Neural-network predictions for known or invented materials.

Crystal & Space group & Method & Estimated energy band gap [eV] \\
\hline
Y2Zr3Ni2 & C2/m & ML-optB86b-vdW & 0.00 \\